Surrogate-model predictions

| Crystal | Theory | Remark | Result |
|---|---|---|---|
| Hf(0001) on CdF2(110) (fluorite structure) | surrogate r2SCAN+rVV10 | this method failed a lab check: a work of adhesion's change between two substrates | separation work 3.13 J/m^2 |
| Gd2BiO2 (103) on top of Ga4GeO8 (20-1) | surrogate r2SCAN+rVV10 | this method failed a lab check: work of separation | ideal work of separation (W_sep) 1.02 J/m^2 |
| P63mc AlN(10-10) on P4/mmm K2PdCl4(111) | surrogate r2SCAN+rVV10 | - | ideal work of separation (W_sep) 0.54 J/m^2 |
| Bi2Ir2O7 (100) on top of MgSiN2 (010) | surrogate r2SCAN+rVV10 | this method failed a lab check: work of separation | ideal work of separation (W_sep) 2.15 J/m^2 |
| MgNb2O6 (100) on top of MnTiO3 (01-12) | surrogate r2SCAN+rVV10 | - | ideal work of separation (W_sep) 1.55 J/m^2 |
| Zr5Si3 (10-10) on top of ScGe (111) | surrogate r2SCAN+rVV10 | - | ideal work of separation (W_sep) 2.96 J/m^2 |
| Ag3AsS4 (010) on top of Mg2Si (111) | surrogate r2SCAN+rVV10 | - | ideal work of separation (W_sep) 1.2 J/m^2 |
| YGa2 (10-11) on top of Zr3Te (101) | surrogate r2SCAN+rVV10 | - | ideal work of separation (W_sep) 2.3 J/m^2 |
| TiB2 (0001) on top of ScAlN2 (010) [wurtzite (10-10)] | surrogate r2SCAN+rVV10 | this method failed a lab check: work of separation | ideal work of separation (W_sep) 2.71 J/m^2 |
| Mo5Si3 (101) on top of Ta (110) | surrogate r2SCAN+rVV10 | - | ideal work of separation (W_sep) 4.72 J/m^2 |
| DyNiSb (110) on top of Ca2PI (10-14) | surrogate r2SCAN+rVV10 | - | ideal work of separation (W_sep) 0.84 J/m^2 |
| NiGe (011) on top of monoclinic HfO2 (10-1) | surrogate r2SCAN+rVV10 | this method failed a lab check: work of separation | ideal work of separation (W_sep) 1.16 J/m^2 |
| Na (110) on a HfSiO4 (101) substrate | surrogate r2SCAN+rVV10 | this method failed a lab check: a work of adhesion's change between two substrates | separation work 1.05 J/m^2 |
| Ti (10-11) on top of NbAu2 (10-10) | surrogate r2SCAN+rVV10 | - | ideal work of separation (W_sep) 4.97 J/m^2 |
| BaSnO3 (110) on top of Ag2SeO4 (011) | surrogate r2SCAN+rVV10 | - | ideal work of separation (W_sep) 1.46 J/m^2 |
| CdF2 (110) on top of LiTaO3 (11-20) | surrogate r2SCAN+rVV10 | - | ideal work of separation (W_sep) 1.57 J/m^2 |
| I4/mmm Pt2Si(112) on P63/mmc Nb2GaC(0001) | surrogate r2SCAN+rVV10 | - | ideal work of separation (W_sep) 4.63 J/m^2 |
| ZrH2 (101) on top of Cu3Sn (100) | surrogate r2SCAN+rVV10 | - | ideal work of separation (W_sep) 1.91 J/m^2 |
| BeO2H2 (011) on top of KSmS2 (10-14) | surrogate r2SCAN+rVV10 | - | ideal work of separation (W_sep) 0.62 J/m^2 |
| Pm-3m MgAu(110) on Fd-3m ZnGa2O4(110) | surrogate r2SCAN+rVV10 | this method failed a lab check: work of separation | ideal work of separation (W_sep) 1.56 J/m^2 |
| YSb (100) on top of tetragonal BaTiO3 (100) | surrogate r2SCAN+rVV10 | this method failed a lab check: work of separation | ideal work of separation (W_sep) 1.08 J/m^2 |
| LaPt2 (110) on top of TaB (010) | surrogate r2SCAN+rVV10 | - | ideal work of separation (W_sep) 4.17 J/m^2 |
| Pm-3n W(110) on Fd-3m Bi2Ru2O7(110) | surrogate r2SCAN+rVV10 | - | ideal work of separation (W_sep) 4.37 J/m^2 |
| BeSe (110) on top of Bi4Si3O12 (110) | surrogate r2SCAN+rVV10 | - | ideal work of separation (W_sep) 0.87 J/m^2 |